- a-Te-Ga-Ta (16 at.% Ga and 14 at.% Ta, balance Te): ML-r2SCAN+rVV10 (remark: a learned potential made the glass) material density 6.1 g/cc
- Ga(010)–Li2O(111) (antifluorite type) interface: ML-r2SCAN+rVV10 (remark: this method failed a lab check) interfacial cleavage energy 0.4 J m-2
- monoclinic bismuth titanate, Cl(O): ML-r2SCAN with HSE06 band edges (remark: further charges may be stable) transition level ε(+/0) measured from the VBM 3.3 eV
- RuAl(110)–HfGeO4(112) (scheelite type) interface: ML-r2SCAN+rVV10 with HSE06 band edges n-type Schottky barrier 2.6 eV
- TiAl3 on H-terminated diamond(001): ML-r2SCAN meta-GGA interfacial energy 1.9 J m-2
- silver zinc tin sulfide [C2221], T = 300 K: ML-r2SCAN meta-GGA κ_lat without phonon-isotope scattering 0.7 W/(m·K)
- TiNi2Ga on ZnTe(001): ML-r2SCAN meta-GGA interfacial energy 0.8 J m-2
- CuZn(110) on Sc2O3(110) (bixbyite structure): ML-r2SCAN+rVV10 with HSE06 band edges n-type Schottky barrier 2.3 eV
- KNaYF5 [P21/c]: ML-r2SCAN meta-GGA (remark: without LO-TO splitting) top zone-centre optical mode 469 1/cm
- amorphous SiO2/HfO2 stack with an oxide layer whose cations are 75% dysprosium and 25% indium: ML-r2SCAN meta-GGA (remark: a learned potential made the glass; this method failed a lab check; the HfO2 is largely crystalline) ΔVt -0.32 V
- Cs5RhO6 [C2/m]: ML-r2SCAN meta-GGA plasma frequency ω_p 0.7 eV
- YTa2N4 [Pmmm], (100) surface plane: ML-r2SCAN meta-GGA surface energy 1.7 J m-2
- AgGa11I12F12 [C2]: ML-r2SCAN+rVV10 estimated energy band gap 2.4 eV
- Ba2LaV3O11 [P21/c], (010) surface plane: ML-r2SCAN meta-GGA VBM depth below vacuum 6.7 eV
- amorphous Ca0.6Ta0.4O1.6 on 3C-SiC: ML-r2SCAN with hybrid band edges (remark: a learned potential made the glass; this method failed a lab check) conduction band offset (Ca0.6Ta0.4O1.6 minus 3C-SiC) 2.5 eV
- YAl4 [I4/mmm]: ML-r2SCAN+rVV10 enthalpy of formation -0.3 eV/atom
- Ga2Sn2O5 [C2/c]: ML-r2SCAN+rVV10 m_h 1.6 m0
- Lu3Hf2O5 [R-3m], neutral V(O), O-rich growth conditions: ML-r2SCAN meta-GGA defect formation energy 6.0 eV
- Ag3Au7Sn2 [P2/m], (100) surface plane: ML-r2SCAN meta-GGA surface energy 0.7 J m-2
- TiV3Se6 [P6322]: ML-r2SCAN meta-GGA G 51 GPa
- Bi(0001)–LaAlO3(10−10) (rhombohedral perovskite type) interface: ML-r2SCAN+rVV10 (remark: this method failed a lab check) interfacial cleavage energy 0.3 J m-2
- Rb3InTl2 [Ibam]: ML-r2SCAN+rVV10 bulk modulus B_0 12 GPa
- cubic Li2O(111) on hexagonal Nb2GaC(0001): ML-r2SCAN+rVV10 (remark: this method failed a lab check) work of separation (WoS) 1.1 J m-2
- Cs2KSb2Cl9 [P-3m1]: ML-r2SCAN+rVV10 electron band mass 0.6 m0
- TaIr3 on top of AlN(0001): ML-r2SCAN meta-GGA interfacial energy 2.7 J m-2
- interface of ZnMgS (18.75% Zn) with ZnSeTe (31.25% Te), strained to In0.3125Al0.25Ga0.4375As (110): ML-HSE06 with spin–orbit coupling (remark: this method failed a lab check) barrier height for electrons going from Zn0.1875Mg0.8125S to ZnSe0.6875Te0.3125 -0.3 eV
- C16H12Ca3N2O16 [P-1], (001) surface plane, from the bulk band edges: ML-HSE06 hybrid DFT VBM depth below vacuum 7.1 eV
- interface of KNbO3 with Sr0.5Pb0.5TiO3, strained to Sr0.5Pb0.5ZrO3 (001): an ML model of a dielectric-dependent hybrid with spin–orbit coupling (remark: this method failed a lab check) barrier height for electrons going from KNbO3 to Sr0.5Pb0.5TiO3 0.4 eV
- interface of β-Al0.5In0.25Ga1.25O3 with β-(Al0.625Ga0.375)2O3, strained to β-Ga2O3 (−201): an ML model of a dielectric-dependent hybrid with spin–orbit coupling (remark: this method failed a lab check) barrier height for electrons going from β-Al0.5In0.25Ga1.25O3 to β-Al1.25Ga0.75O3 0.7 eV
- interface of In0.125Al0.875As0.5P0.5 with Ga, strained to GaAs (110): ML-HSE06 with spin–orbit coupling (remark: this method failed a lab check) barrier height for electrons going from In0.125Al0.875As0.5P0.5 to Ga 0.0 eV
- cubic Co2FeAl(110) on cubic InP(110): ML-r2SCAN+rVV10 (remark: this method failed a lab check) work of separation (WoS) 2.3 J m-2
- InHf2Os [Fm-3m]: ML-r2SCAN meta-GGA bulk modulus B_0 160 GPa